NiSr3O4 [Cmmm], O-site vacancy by ML-r²SCAN with HSE06 band edges (remark: further charges may be stable) -> charge-state transition level (+/0) referenced to the VBM 2.79 eV
Ra2Ga3Te6O16F5 [P4/mbm] by ML-r2SCAN -> effective mass of holes 4.2 mₑ
Sc3Al4Se [P4/mmm] by ML-HSE06 -> estimated Eg 0.00 eV
LaZn5Ga2 [P6_3/mcm] by ML-r2SCAN -> plasma energy 4.62 eV